Neural-network predictions for materials that may not exist

Crystal	Space group	Functional	E_surf [J/m2]
hexagonal Ga4NbV (21-30) surface	P6_3mc	ML-r2SCAN	1.4